Machine-learning estimates, not calculations

When the K2Te(111) [Fm-3m]/BAs(111)B [F-43m] interface is calculated with ML-predicted r2SCAN+rVV10, the work of separation is 0.4 J/m².

We ran ML-predicted r2SCAN+rVV10 on P-62m Pd2Si(10-10) on P-3m1 MgCl2(0001) (remark: this method failed a lab check: work of separation) and found that its work of separation is 0.4 J/m².

We ran ML-predicted r2SCAN+rVV10 on Cmcm NbB(111) on Pm-3m Sc3InN(110) and found that its work of separation is 2.8 J/m².

When I4/mmm Y2BiO2(101) on I4/m Hf5Te4(100) is calculated with ML-predicted r2SCAN+rVV10, the work of separation is 1.2 J/m².

When the Pm(0001) [P63/mmc]/Ta2GaC(0001) [P63/mmc] interface is calculated with ML-predicted r2SCAN+rVV10, the work of separation is 3.4 J/m².

When the Co2Al9(101) [P21/c]/HgPo(110) [Fm-3m] interface is calculated with ML-predicted r2SCAN+rVV10, the work of separation is 1.9 J/m².

When the TiIr3(111) [Pm-3m]/CdBr2(0001) [P63mc] [4H polytype] interface is calculated with ML-predicted r2SCAN+rVV10 (remark: this method failed a lab check: work of separation), the work of separation is 0.5 J/m².

When P42/mnm CrO2(110) on Pnma NiGe(101) is calculated with ML-predicted r2SCAN+rVV10, the work of separation is 1.8 J/m².

When the Pd3Te2(010) [Cmcm]/Ag(110) [Fm-3m] interface is calculated with ML-predicted r2SCAN+rVV10, the work of separation is 1.9 J/m².

When the PdHg(110) [P4/mmm]/XeF3(10-1) [P21/c] interface is calculated with ML-predicted r2SCAN+rVV10 (remark: this method failed a lab check: work of separation), the work of separation is 1.1 J/m².

When the IrSi(101) [Pnma]/HfB2(0001) [P6/mmm] interface is calculated with ML-predicted r2SCAN+rVV10, the work of separation is 5.2 J/m².

When the InAs(110) [F-43m]/Dy2O2Te(103) [I4/mmm] interface is calculated with ML-predicted r2SCAN+rVV10, the work of separation is 0.5 J/m².